Calculated results with some random noise added

wurtzite GaN, Cd on Ga's site next to Li on Ga's site
functional: approximate HSE06
association energy for Cd_Ga(-1) + Li_Ga(-1) → Cd_Ga–Li_Ga(-2): -0.64 eV

bulk hexagonal BN, La_i with charge +3
functional: approximate HSE06
migration barrier (within the (0 0 1) plane): 0.25 eV

SiC (P63mc), mobile interstitial Mg [+2], 4H
functional: approximate r2SCAN
migration barrier (within the (0 0 1) plane): 2.78 eV

β-Si3N4, complex of Mg replacing a Si atom and Si substituting for N
functional: approximate HSE06
charge-conserving binding energy for Mg_Si(-1) + Si_N(+1) → Mg_Si–Si_N(0): 2.67 eV

GaAs, Ni interstitial, q = 0, zinc-blende
functional: approximate HSE06
kinetic barrier to long-range diffusion (in all three dimensions): 0.61 eV

hexagonal La2O3, O vacancy next to N substituting for O
functional: approximate HSE06
remark: a level of N_O–v_O may be missing
Fermi-level-dependent binding energy at mid-gap: 0.41 eV

α-quartz SiO2 (P3221), carbon on the oxygen site paired with carbon on the oxygen site
functional: approximate HSE06
energy released by the reaction C_O(-1) + C_O(0) → C_O–C_O(-1): 3.85 eV

corundum (Al2O3), F on O's site next to a vacancy of Al
functional: approximate HSE06
remark: v_Al can rearrange into a lower defect
binding energy of the -2 complex: 1.35 eV